Estimates for ideal, clean interfaces

- orthorhombic SrH2(100)/orthorhombic BaZnOS(011) interface: surrogate r²SCAN+rVV10 work of separation W_sep 0.8 J/m2
- cubic HoTl(110)/hexagonal GaN(11-20) interface: surrogate r²SCAN+rVV10 (remark: this method failed a lab check: work of separation) work of separation W_sep 1.9 J/m2
- P-3m1 PtSe2(0001) on Pm-3n V3Si(111): surrogate r²SCAN+rVV10 work of separation W_sep 2.8 J/m2
- I4/mmm ZrH2(101) on Im-3m K(100): surrogate r²SCAN+rVV10 work of separation W_sep 0.5 J/m2
- hexagonal NbAu2(11-20)/hexagonal TiB2(10-12) interface: surrogate r²SCAN+rVV10 work of separation W_sep 3.8 J/m2
- tetragonal Nb3B2(110)/WC-type MoP(10-10) interface: surrogate r²SCAN+rVV10 work of separation W_sep 4.6 J/m2
- CsCl-type SmRh(111)/hexagonal TaB2(10-11) interface: surrogate r²SCAN+rVV10 work of separation W_sep 3.2 J/m2
- pyrite-type RuSe2(100)/tetragonal InGaAs2(100) [zincblende (110)] interface: surrogate r²SCAN+rVV10 work of separation W_sep 1.1 J/m2
- fcc Al(110)/cubic SrN2O6(110) interface: surrogate r²SCAN+rVV10 (remark: this method failed a lab check: work of separation) work of separation W_sep 1.8 J/m2
- orthorhombic PtGe(001)/orthorhombic Ni2Ge(100) interface: surrogate r²SCAN+rVV10 work of separation W_sep 2.2 J/m2
- Fm-3m LaTe(100) on Im-3m Li(110): surrogate r²SCAN+rVV10 work of separation W_sep 0.7 J/m2
- film of Ca(111) on monazite-type LaPO4(001): surrogate r²SCAN+rVV10 (remark: this method failed a lab check: a work of adhesion's change between two substrates) work of separation W_sep 1 J/m2